Surrogate-model predictions for known or invented materials (not simulated directly):

crystal & symmetry & case & functional & defect formation enthalpy ΔH$_f$ [eV] \\
\hline
TiRhBi3 & Cmmm & neutral Rh vacancy, Rh-rich & ML-DFT-r2SCAN & 1.61 \\
Mg$_3$RhIn$_5$ & P$\bar{6}$2m, no. 189 & neutral Mg vacancy, Mg-rich limit & ML-DFT-r2SCAN & 0.70 \\